Machine-learning estimates, not calculations

When B on Hf's site next to a vacancy of O in monoclinic HfO2 in P21/c is calculated with surrogate DFT-HSE06, the complex binding energy for B_Hf^- + V_O^0 -> (B_Hf–V_O)^- (energy cost of separating the pair) is 0.76 eV.